Surrogate-model predictions

β′-NbRu(101) on cubic TaN(100) by ML-estimated r2SCAN+rVV10 → interface separation energy 4.06 J m-2
R32 Ni3S2(01-12) on F-43m SiGe(110) by ML-estimated r2SCAN+rVV10 (remark: this method failed a lab check: work of separation) → interface separation energy 2.8 J m-2
bcc V(100) on rhombohedral KTbS2(10-14) by ML-estimated r2SCAN+rVV10 (remark: this method failed a lab check: work of separation) → interface separation energy 1.93 J m-2
rhombohedral CuGaO2(01-12) on trigonal Te(10-10) by ML-estimated r2SCAN+rVV10 → interface separation energy 0.5 J m-2
orthorhombic NiSi(111) on tetragonal Nb5Te4(100) by ML-estimated r2SCAN+rVV10 → interface separation energy 0.89 J m-2
monoclinic CoGe(001) on hexagonal Ta4AlC3(0001) by ML-estimated r2SCAN+rVV10 → interface separation energy 4.28 J m-2
Mg(0001)/GeO2(101) (rutile type) stack by ML-estimated r2SCAN+rVV10 (remark: this method failed a lab check: a work of adhesion's change between two substrates) → work of interfacial separation per unit area 3.19 J m-2
cubic Co2MnGa(110) on rhombohedral KTbS2(10-14) by ML-estimated r2SCAN+rVV10 (remark: this method failed a lab check: work of separation) → interface separation energy 1.31 J m-2
WC-type ZrTe(10-11) on TiO2(101) [I41/amd] by ML-estimated r2SCAN+rVV10 (remark: this method failed a lab check: work of separation) → interface separation energy 2.38 J m-2
cubic TbHg(100) on hexagonal Cd(0001) by ML-estimated r2SCAN+rVV10 → interface separation energy 1.88 J m-2
cubic PbS(111) on zircon-type GdVO4(100) by ML-estimated r2SCAN+rVV10 → interface separation energy 0.32 J m-2
α-Al(100) on orthorhombic BaH2(001) by ML-estimated r2SCAN+rVV10 (remark: this method failed a lab check: work of separation) → interface separation energy 0.56 J m-2
bcc Mo(111) on δ-Ni2Si(101) by ML-estimated r2SCAN+rVV10 → interface separation energy 4.14 J m-2
P-6m2 MoC(10-10) on Pm-3m LaPd3(110) by ML-estimated r2SCAN+rVV10 → interface separation energy 3.62 J m-2
NiAs-type RhTe(10-10) on SiO2(100) [P41212] by ML-estimated r2SCAN+rVV10 (remark: this method failed a lab check: work of separation) → interface separation energy 1.2 J m-2
cubic TiN(100) on hexagonal Pd2Ge(10-10) by ML-estimated r2SCAN+rVV10 → interface separation energy 1.93 J m-2
monoclinic NbTe2(10-1) on antiperovskite K3OI(100) by ML-estimated r2SCAN+rVV10 (remark: this method failed a lab check: work of separation) → interface separation energy 0.71 J m-2
I4/mcm SrS2(112) on R-3m RbErO2(0001) by ML-estimated r2SCAN+rVV10 → interface separation energy 0.36 J m-2
trigonal NiTe2(0001) on orthorhombic CsS(010) by ML-estimated r2SCAN+rVV10 (remark: this method failed a lab check: work of separation) → interface separation energy 0.33 J m-2
Pm-3m MgPd(110) on P-6m2 MoP(10-11) by ML-estimated r2SCAN+rVV10 → interface separation energy 2.86 J m-2
P6/mmm YGa2(0001) on Pnma GeS(001) by ML-estimated r2SCAN+rVV10 (remark: this method failed a lab check: work of separation) → interface separation energy 2.48 J m-2
orthorhombic RuB2(001) on cubic RbBr(100) by ML-estimated r2SCAN+rVV10 (remark: this method failed a lab check: work of separation) → interface separation energy 0.75 J m-2
orthorhombic BaZnF4(010) on hexagonal SrCuAs(10-10) by ML-estimated r2SCAN+rVV10 → interface separation energy 0.43 J m-2
Imm2 Cu2SnTe3(101) on I4/mcm RbN3(100) by ML-estimated r2SCAN+rVV10 (remark: this method failed a lab check: work of separation) → interface separation energy 0.33 J m-2
B27-TiB(101) on cubic LaRu2(100) by ML-estimated r2SCAN+rVV10 → interface separation energy 4.2 J m-2
ilmenite-type CaSnO3(0001) on rhombohedral Te4O9(0001) by ML-estimated r2SCAN+rVV10 → interface separation energy 0.88 J m-2
fcc Pd(110) on orthorhombic Nb2C(100) by ML-estimated r2SCAN+rVV10 → interface separation energy 4.38 J m-2
tetragonal SrMoO4(112) on tetragonal Cu2HgSiTe4(110) by ML-estimated r2SCAN+rVV10 → interface separation energy 0.37 J m-2
face-centered cubic Ni(100) on trigonal ZrTe2(0001) by ML-estimated r2SCAN+rVV10 → interface separation energy 1.61 J m-2
bcc Cs(111) on hexagonal NbN(10-10) by ML-estimated r2SCAN+rVV10 → interface separation energy 1.02 J m-2
α-V3S(101) on rhombohedral Al2O3(01-12) by ML-estimated r2SCAN+rVV10 (remark: this method failed a lab check: work of separation) → interface separation energy 1.96 J m-2
Pm-3m ThRh3(111) on Pm-3m SrMg(100) by ML-estimated r2SCAN+rVV10 → interface separation energy 2.7 J m-2